Machine-learning estimates, not calculations

## Heusler Co2MnSn(100)/trigonal Pr2O2S(0001)
ML-predicted r2SCAN+rVV10 results
remark: this method failed a lab check: work of separation
work of separation: 1.86 J/m²

## monoclinic LuNbO4(110)/cubic SrO(100)
ML-predicted r2SCAN+rVV10 results
work of separation: 0.98 J/m²

## δ-NbN(100)/trigonal SrMg2As2(0001)
ML-predicted r2SCAN+rVV10 results
remark: this method failed a lab check: work of separation
work of separation: 1.13 J/m²

## B20 PdGa(111)/fcc Ag(100)
ML-predicted r2SCAN+rVV10 results
work of separation: 2.26 J/m²

## cubic YbHg(100)/tetragonal NbP(001)
ML-predicted r2SCAN+rVV10 results
work of separation: 2.83 J/m²

## bcc Nb(100)/orthorhombic BaAu2P4(001)
ML-predicted r2SCAN+rVV10 results
remark: this method failed a lab check: work of separation
work of separation: 4.49 J/m²

## tetragonal TaTe4(100)/hexagonal Hf(0001)
ML-predicted r2SCAN+rVV10 results
work of separation: 2.02 J/m²

## hexagonal ZrNi3(0001)/c-BN(111)B
ML-predicted r2SCAN+rVV10 results
remark: this method failed a lab check: work of separation
work of separation: 4.09 J/m²

## hexagonal Dy(0001)/rhombohedral KNdS2(10-14)
ML-predicted r2SCAN+rVV10 results
remark: this method failed a lab check: work of separation
work of separation: 1.27 J/m²

## α-Ga(100)/rhombohedral MgCO3(10-14)
ML-predicted r2SCAN+rVV10 results
remark: this method failed a lab check: work of separation
work of separation: 0.37 J/m²

## In(101) on B-ended ZrB2(0001) (aluminium diboride structure)
ML-predicted r2SCAN+rVV10 results
remark: this method has passed no lab check, and failed one on pairs that react
work of separation: 2.45 J/m²

## orthorhombic Hf3AlN(021)/rhombohedral KDyS2(10-14)
ML-predicted r2SCAN+rVV10 results
remark: this method failed a lab check: work of separation
work of separation: 1.5 J/m²

## C49 ZrSi2(001)/orthorhombic IrGe(011)
ML-predicted r2SCAN+rVV10 results
work of separation: 2.6 J/m²

## fcc Rh(100)/D0a TaNi3(010)
ML-predicted r2SCAN+rVV10 results
work of separation: 5.21 J/m²

## tetragonal Th2N2Te(101)/orthorhombic Ag2SeO4(111)
ML-predicted r2SCAN+rVV10 results
work of separation: 1.8 J/m²

## Im-3m Mo(110) on Pnma GeS(100)
ML-predicted r2SCAN+rVV10 results
remark: this method failed a lab check: work of separation
work of separation: 2.06 J/m²